# Approximate values from a learned model (not calculations)

1. trigonal Ti<sub>3</sub>Cr<sub>3</sub>Fe<sub>2</sub>Au<sub>2</sub> (#164): ML-r2SCAN meta-GGA resistivity–mean free path product (ρλ) 20.3 ×10⁻¹⁶ Ω m²
2. orthorhombic LaCr<sub>2</sub>AsP<sub>2</sub>Pd<sub>5</sub> (#71): ML-r2SCAN meta-GGA resistivity–mean free path product (ρλ) 31.9 ×10⁻¹⁶ Ω m²
3. SmCrGe2 (Cmcm): ML-r2SCAN meta-GGA resistivity–mean free path product (ρλ) 28.0 ×10⁻¹⁶ Ω m²
4. Pt4In2Ge (P-1): ML-r2SCAN meta-GGA resistivity–mean free path product (ρλ) 18.7 ×10⁻¹⁶ Ω m²
5. monoclinic Sc<sub>6</sub>AgMg<sub>3</sub> (#11): ML-r2SCAN meta-GGA resistivity–mean free path product (ρλ) 31.2 ×10⁻¹⁶ Ω m²
6. Ni2PdAl3 (P21212): ML-r2SCAN meta-GGA resistivity–mean free path product (ρλ) 11.5 ×10⁻¹⁶ Ω m²
7. SrLa2Cu3 (P4/mmm): ML-r2SCAN meta-GGA resistivity–mean free path product (ρλ) 13.4 ×10⁻¹⁶ Ω m²
8. tetragonal YbMn<sub>6</sub>GaN<sub>2</sub> (#123): ML-r2SCAN meta-GGA resistivity–mean free path product (ρλ) 25.3 ×10⁻¹⁶ Ω m²
9. orthorhombic CaSrSn<sub>5</sub> (#65): ML-r2SCAN meta-GGA resistivity–mean free path product (ρλ) 17.9 ×10⁻¹⁶ Ω m²
10. tetragonal MgTaNi<sub>2</sub> (#123): ML-r2SCAN meta-GGA resistivity–mean free path product (ρλ) 9.3 ×10⁻¹⁶ Ω m²
11. monoclinic V<sub>5</sub>Ag<sub>12</sub>Al<sub>2</sub> (#12): ML-r2SCAN meta-GGA resistivity–mean free path product (ρλ) 25.0 ×10⁻¹⁶ Ω m²
12. In5GaNi12Te4S24 (P-6m2): ML-r2SCAN meta-GGA resistivity–mean free path product (ρλ) 72 ×10⁻¹⁶ Ω m²
13. tetragonal BaIr<sub>4</sub> (#123): ML-r2SCAN meta-GGA resistivity–mean free path product (ρλ) 13.0 ×10⁻¹⁶ Ω m²
14. Sr5MgGa6 (Immm): ML-r2SCAN meta-GGA resistivity–mean free path product (ρλ) 30.8 ×10⁻¹⁶ Ω m²
15. orthorhombic Ta<sub>3</sub>In<sub>2</sub>Sb (#63): ML-r²SCAN+rVV10 resistivity–mean free path product (ρλ) 28.2 ×10⁻¹⁶ Ω m²
16. tetragonal La<sub>2</sub>Mg<sub>3</sub>AgGa<sub>4</sub> (#115): ML-r2SCAN meta-GGA resistivity–mean free path product (ρλ) 18.4 ×10⁻¹⁶ Ω m²
17. monoclinic Zr<sub>3</sub>Rh<sub>4</sub>As<sub>4</sub> (#6): ML-r2SCAN meta-GGA resistivity–mean free path product (ρλ) 26.6 ×10⁻¹⁶ Ω m²
18. YTa2As (R-3m): ML-r2SCAN meta-GGA resistivity–mean free path product (ρλ) 18.4 ×10⁻¹⁶ Ω m²
19. orthorhombic Y<sub>2</sub>Pd<sub>5</sub>Pt<sub>5</sub> (#47): ML-r2SCAN meta-GGA resistivity–mean free path product (ρλ) 10.9 ×10⁻¹⁶ Ω m²
20. tetragonal AgAu<sub>2</sub>SnSe<sub>4</sub> (#121): ML-r²SCAN+rVV10 resistivity–mean free path product (ρλ) 26.0 ×10⁻¹⁶ Ω m²
21. monoclinic Ba<sub>8</sub>PdPt<sub>2</sub>Au (#10): ML-r2SCAN meta-GGA resistivity–mean free path product (ρλ) 53.1 ×10⁻¹⁶ Ω m²
22. CrMnAl2 (P4mm): ML-r2SCAN meta-GGA resistivity–mean free path product (ρλ) 18.0 ×10⁻¹⁶ Ω m²
23. tetragonal Ir<sub>2</sub>Au<sub>3</sub> (#139): ML-r2SCAN meta-GGA resistivity–mean free path product (ρλ) 9.8 ×10⁻¹⁶ Ω m²
24. tetragonal Ba<sub>2</sub>BeBi<sub>5</sub> (#107): ML-r²SCAN+rVV10 resistivity–mean free path product (ρλ) 20.7 ×10⁻¹⁶ Ω m²
25. orthorhombic La<sub>2</sub>Au<sub>2</sub>Ga (#71): ML-r2SCAN meta-GGA resistivity–mean free path product (ρλ) 15.4 ×10⁻¹⁶ Ω m²
26. Ir3PtB3 (R-3): ML-r2SCAN meta-GGA resistivity–mean free path product (ρλ) 20.7 ×10⁻¹⁶ Ω m²
27. hexagonal TiPtP (#189): ML-r2SCAN meta-GGA resistivity–mean free path product (ρλ) 24.1 ×10⁻¹⁶ Ω m²
28. Ca2HfSc2 (Pnma): ML-r2SCAN meta-GGA resistivity–mean free path product (ρλ) 37.8 ×10⁻¹⁶ Ω m²
29. tetragonal SrPdAuGe<sub>2</sub> (#119): ML-r2SCAN meta-GGA resistivity–mean free path product (ρλ) 12.9 ×10⁻¹⁶ Ω m²
30. orthorhombic Ca<sub>5</sub>Cu<sub>3</sub>Si<sub>5</sub>Bi<sub>3</sub>Rh (#16): ML-r2SCAN meta-GGA resistivity–mean free path product (ρλ) 35.6 ×10⁻¹⁶ Ω m²
31. monoclinic ScTi<sub>5</sub>N<sub>4</sub> (#12): ML-r2SCAN meta-GGA resistivity–mean free path product (ρλ) 18.5 ×10⁻¹⁶ Ω m²
32. LaHf2N4 (Pnma): ML-r2SCAN meta-GGA resistivity–mean free path product (ρλ) 25.9 ×10⁻¹⁶ Ω m²